Surrogate-model predictions for possibly hypothetical materials.

MgTiBi₂O₆ (space group C2); ML-HSE; high-frequency relative permittivity: 5.10
Li4Lu2TiGe8O23 (space group Pca21); ML-HSE; high-frequency relative permittivity: 3.20
ScSb₇P₈O₃₂ (space group P1); ML-r²SCAN; high-frequency relative permittivity: 3.38
Hg₂Zn₃Be₄Se₉ (space group P31c); ML-HSE; high-frequency relative permittivity: 6.51